ML estimates for materials that may not exist (not first-principles results):

ML-r2SCAN with HSE06's shift run on non-crystalline Al2O3–Sc2O3–Ta2O5–GeO2 (34.2 mol% Al2O3, 32.4 mol% Sc2O3, 13.5 mol% Ta2O5, 19.8 mol% GeO2) (remark: a learned potential made the glass; this method failed a lab check) finished: estimated Tauc-plot optical bandgap = 5.3 eV
ML-r2SCAN with HSE06's shift run on non-crystalline HfO2–Ta2O5–TiO2 (62.8 mol% HfO2, 28.2 mol% Ta2O5, 9 mol% TiO2) (remark: a learned potential made the glass; this method failed a lab check) finished: estimated Tauc-plot optical bandgap = 4.6 eV
ML-r2SCAN with HSE06's shift run on non-crystalline Hf0.5Sc0.2Al0.18Zr0.12O1.27N0.36 (remark: a learned potential made the glass; this method failed a lab check) finished: estimated Tauc-plot optical bandgap = 3.9 eV
ML-r2SCAN with HSE06's shift run on amorphous Al70Hf30 oxynitride with 38% N (remark: a learned potential made the glass; this method failed a lab check) finished: estimated Tauc-plot optical bandgap = 4.1 eV
ML-r2SCAN with HSE06's shift run on amorphous Ge42Se40Te18 (remark: a learned potential made the glass; this method failed a lab check) finished: estimated Tauc-plot optical bandgap = 0.8 eV
ML-r2SCAN with HSE06's shift run on amorphous Sb25Ge13Se47Te15 (remark: a learned potential made the glass; this method failed a lab check) finished: estimated Tauc-plot optical bandgap = 1.2 eV
ML-r2SCAN with HSE06's shift run on amorphous Ge22Sb9Te69 (remark: a learned potential made the glass; this method failed a lab check) finished: estimated Tauc-plot optical bandgap = 0.5 eV
ML-r2SCAN with HSE06's shift run on non-crystalline TiO2-SiO2-HfO2 (molar ratio 75:21:4) (remark: a learned potential made the glass; this method failed a lab check) finished: estimated Tauc-plot optical bandgap = 4.2 eV
ML-r2SCAN with HSE06's shift run on non-crystalline Ge33Te46S21 (at.%) (remark: a learned potential made the glass; this method failed a lab check) finished: estimated Tauc-plot optical bandgap = 0.7 eV
ML-r2SCAN with HSE06's shift run on non-crystalline Ge18Se32S50 (at.%) (remark: a learned potential made the glass; this method failed a lab check) finished: estimated Tauc-plot optical bandgap = 2.1 eV
ML-r2SCAN with HSE06's shift run on amorphous Si78La22 oxynitride with 37% N (remark: a learned potential made the glass; this method failed a lab check) finished: estimated Tauc-plot optical bandgap = 4.9 eV
ML-r2SCAN with HSE06's shift run on amorphous Hf38Zr24Al21Y17 oxide (remark: a learned potential made the glass; this method failed a lab check) finished: estimated Tauc-plot optical bandgap = 5.4 eV
ML-r2SCAN with HSE06's shift run on amorphous Ga49Sb29S22 (remark: a learned potential made the glass; this method failed a lab check) finished: estimated Tauc-plot optical bandgap = 0.6 eV
ML-r2SCAN with HSE06's shift run on amorphous Ta37Ti34Co29 oxide (remark: a learned potential made the glass; this method failed a lab check) finished: estimated Tauc-plot optical bandgap = 4.2 eV
ML-r2SCAN with HSE06's shift run on non-crystalline HfO2-SiO2-SnO2 (molar ratio 54:29:17) (remark: a learned potential made the glass; this method failed a lab check) finished: estimated Tauc-plot optical bandgap = 4.8 eV
ML-r2SCAN with HSE06's shift run on amorphous Hf73Lu16Ta8La3 oxide (remark: a learned potential made the glass; this method failed a lab check) finished: estimated Tauc-plot optical bandgap = 5.2 eV